Rough figures, taken from calculations and perturbed at random.

For the ε(+3/0) − E$_{v}$ of Sc incorporated on the Al sublattice neighboring C incorporated on the N sublattice in w-AlN, approximate r²SCAN yields -0.67 eV.
Using approximate HSE06, we find that the E$_{c}$ − ε(0/-2) for a vacancy of O next to a vacancy of O in HfO2 (Pca21) is about 1.10 eV.
Approximate r²SCAN+rVV10 | Cc Cu2SiS3(010) on Fm-3m CsH(110) | interface separation energy | 0.9 J/m^2
What does approximate r²SCAN give for the segregation energy from bulk Si of the Si$_{0.75}$Ge$_{0.25}$/Si(110) heterojunction with As on an interfacial Ge or Si site (0.6×10¹⁴ per cm²) (remark: the alloy is an ordered stand-in)? about -0.08 eV.
Our approximate r²SCAN estimate of the segregation energy from bulk Si for the Na interstitial at the interface between Si$_{0.75}$Ge$_{0.25}$ and the Si(001) substrate (0.84×10¹⁴ per cm²) (remark: the alloy is an ordered stand-in) is about -0.2 eV.
In this work, the E$_{m}$ (3D) for Fe migration by the interstitial mechanism in Y2O3 (Ia-3, bixbyite, charge 0, unpaired electrons: 2) at the approximate HSE06 level is 0.29 eV.
Based on approximate r²SCAN, the E$_{m}$ (3D) for Hf hopping between interstitial positions in garnet Al$_{5}$O$_{12}$Y$_{3}$ (q = +4) (remark: r2SCAN's barrier changed by -0.31 eV from the smaller supercell to the larger, so it may not be converged in the cell's size; In r2SCAN a form with the displaced host atom further from the guest, or the host further rearranged, lies up to 0.2 eV below the lowest compact form) is estimated at about 1.86 eV.
Note on Be_Ge at the GaAs/Ge(110) heterointerface (1.46×10¹⁴ per cm²): energy difference ΔE for Ge-site substitution in bulk-like Ge, measured from the main interface site with approximate HSE06 is about 0.1 eV.
For Al in place of Ga or In at the interface of In0.5Ga0.5As on InP(001) (1.43×10¹⁴ per cm²), the site-energy difference ΔE (In$_{0.5}$Ga$_{0.5}$As interior − InP interior) expected from approximate HSE06 is about 0.12 eV.
The predicted energy of vacancy formation for diffusion of the Mn$_\text{Rh}$-Vac$_\text{Rh}$ complex in fcc Rh, using approximate r²SCAN, is 1.93 eV.
In the case of the F interstitial at the interface between Si$_{0.5}$Ge$_{0.5}$ and the Si(001) substrate (0.84×10¹⁴ per cm²) (remark: the alloy is an ordered stand-in), the segregation energy from bulk Si from approximate r²SCAN is 0.04 eV.
